Machine-learning estimates, not calculations

P6/mmm CoSn(10-10) with a Fm-3m TiC(100) overlayer
functional: ML-estimated r2SCAN+rVV10
interfacial work of separation: 2.26 J/m2

CuAu(101)/CdF2(110)
functional: ML-estimated r2SCAN+rVV10
remark: this method failed a lab check: a work of adhesion's change between two substrates
interfacial work of separation: 0.91 J/m2

P6/mmm TaB2(10-11) with a P63/mmc Sr(0001) overlayer
functional: ML-estimated r2SCAN+rVV10
interfacial work of separation: 1.85 J/m2

P-43m Cu3VS4(110) with a F-43m AlSb(110) overlayer
functional: ML-estimated r2SCAN+rVV10
interfacial work of separation: 0.8 J/m2

W(110) on Ta-ended TaN(0001) (ε-TaN structure)
functional: ML-estimated r2SCAN+rVV10
remark: this method has passed no lab check, and failed one on pairs that react
interfacial work of separation: 6.33 J/m2

V(110)/RuSi(110)
functional: ML-estimated r2SCAN+rVV10
remark: this method has passed no lab check, and failed one on pairs that react
interfacial work of separation: 4.65 J/m2

Ia-3 Sc2O3(100) with a Pm-3m CsPbF3(100) overlayer
functional: ML-estimated r2SCAN+rVV10
interfacial work of separation: 1.68 J/m2

Pm-3m NiAl(110) on P6/mmm YSi2(10-10)
functional: ML-estimated r2SCAN+rVV10
interfacial work of separation: 2.43 J/m2

I4/mmm TiAl3(101) on I4/m Hf5Te4(110)
functional: ML-estimated r2SCAN+rVV10
interfacial work of separation: 1.65 J/m2

Pm-3m HoMg(110) on Pmc21 AlGaN2(010) [wurtzite (10-10)]
functional: ML-estimated r2SCAN+rVV10
remark: this method failed a lab check: work of separation
interfacial work of separation: 2.77 J/m2

P-4m2 InGaSb2(100) [zincblende (110)] with a P21/m HfS3(001) overlayer
functional: ML-estimated r2SCAN+rVV10
interfacial work of separation: 0.25 J/m2

Fm-3m LaMg3(110) on P-6m2 NbN(10-10)
functional: ML-estimated r2SCAN+rVV10
interfacial work of separation: 2.58 J/m2

Pm-3m HoMg(100) with a P42/n Nb3Si(100) overlayer
functional: ML-estimated r2SCAN+rVV10
interfacial work of separation: 3.15 J/m2

Pnnm OsSb2(010) with a Fd-3m TiW(110) [bcc (110)] overlayer
functional: ML-estimated r2SCAN+rVV10
remark: this method failed a lab check: work of separation
interfacial work of separation: 3.19 J/m2

P63/mmc LaSeF(0001) with a P63mc CdSe(10-10) overlayer
functional: ML-estimated r2SCAN+rVV10
interfacial work of separation: 0.82 J/m2

R-3m Pt2Te3(0001) on P63/mmc LaSeF(0001)
functional: ML-estimated r2SCAN+rVV10
remark: this method failed a lab check: work of separation
interfacial work of separation: 0.5 J/m2

R-3m Bi2Te2S(0001) on P3121 Se(10-10)
functional: ML-estimated r2SCAN+rVV10
interfacial work of separation: 0.22 J/m2

P63/mmc InGaO3(0001) with a R-3m NaHoS2(0001) overlayer
functional: ML-estimated r2SCAN+rVV10
interfacial work of separation: 0.87 J/m2

P213 RhSi(110) with a Pm-3m HoMg(100) overlayer
functional: ML-estimated r2SCAN+rVV10
interfacial work of separation: 3.32 J/m2

R32 Ni3Se2(01-12) on Pm-3m Ca3BiN(110)
functional: ML-estimated r2SCAN+rVV10
remark: this method failed a lab check: work of separation
interfacial work of separation: 0.88 J/m2

Fm-3m Ca(100) with a Fm-3m HoS(100) overlayer
functional: ML-estimated r2SCAN+rVV10
interfacial work of separation: 1.31 J/m2

Au(001)/SrO(110)
functional: ML-estimated r2SCAN+rVV10
remark: this method failed a lab check: a work of adhesion's change between two substrates
interfacial work of separation: 1.16 J/m2

Pnma ZrPtGe(100) with a Fm-3m LuS(100) overlayer
functional: ML-estimated r2SCAN+rVV10
interfacial work of separation: 2.27 J/m2

I4/mmm In(110) with a P6222 NbSi2(10-10) overlayer
functional: ML-estimated r2SCAN+rVV10
interfacial work of separation: 2.05 J/m2

Al(001)/baddeleyite-structured HfO2(111)
functional: ML-estimated r2SCAN+rVV10
remark: this method failed a lab check: a work of adhesion's change between two substrates
interfacial work of separation: 1 J/m2

Sb(0001)/ReB2(10−10)
functional: ML-estimated r2SCAN+rVV10
remark: this method has passed no lab check, and failed one on pairs that react
interfacial work of separation: 1.71 J/m2

I4/mmm Cs2HgO2(001) with a P212121 BaSiO3(001) overlayer
functional: ML-estimated r2SCAN+rVV10
interfacial work of separation: 0.48 J/m2

Cmmm Ta5B6(010) with a Fm-3m TaC(100) overlayer
functional: ML-estimated r2SCAN+rVV10
interfacial work of separation: 5.2 J/m2

P-3m1 MgBe2N2(0001) with a Cmcm Hf3AlN(001) overlayer
functional: ML-estimated r2SCAN+rVV10
remark: this method failed a lab check: work of separation
interfacial work of separation: 1.15 J/m2

C2/m Ni3Sn4(100) with a Pnma TiB(001) overlayer
functional: ML-estimated r2SCAN+rVV10
interfacial work of separation: 3.4 J/m2

Fm-3m PbTe(111) with a P6/mmm FeSn(0001) overlayer
functional: ML-estimated r2SCAN+rVV10
remark: this method failed a lab check: work of separation
interfacial work of separation: 0.7 J/m2

R-3m SrCN2(01-12) on R-3m KErS2(10-14)
functional: ML-estimated r2SCAN+rVV10
interfacial work of separation: 0.7 J/m2